## CaIr6Ga4(20-21) surface (space group P-6m2, #187)
ML-RPBE results
adsorption energy of CO by RPBE: -2.36 eV